Estimated by a model fitted to DFT

AlN (aluminum nitride), complex formed by an As atom occupying an Al lattice site and a Ga atom occupying an Al lattice site by surrogate HSE06 hybrid DFT (remark: shallow levels aren't counted) => ε(0/2+) − Ev 3.14 eV
β-silicon nitride, complex formed by a C atom occupying a N lattice site and a Sn atom occupying a Si lattice site by estimated HSE06 hybrid DFT (remark: shallow levels aren't counted) => ε(0/+) − Ev 1.29 eV